Estimated by a model fitted to DFT

## Au(110) grown on HfW2(110)
ML-predicted r2SCAN+rVV10 results
W_sep: 4.37 J/m^2